- Al₄Sr (space group Imma, #74): ML-r²SCAN least unscreened plasma energy over polarisations 3.83 eV
- Ga₂La₂Sc (space group P4/mbm, #127): ML-r²SCAN absorption of a small sphere in water (700 to 1350 nm) 5.97 μm²/μm³